Q: What does ML-r²SCAN give for ScZnCsO₃ (Cmcm)?
A: The electronic permittivity by r2SCAN is 3.7.

Q: What does ML-HSE give for Co₆Tl₄AsF₂₁ (P2₁/c)?
A: The electronic permittivity is 2.5.

Task: estimate the ML-HSE06, on the structure from r2SCAN result for LaNa₃O₃ (P3̄1m).
Answer: electronic permittivity in HSE06 3.0

Task: estimate the ML-r2SCAN and r2SCAN+rVV10 result for CsSnP (P63mc).
Answer: electronic permittivity 9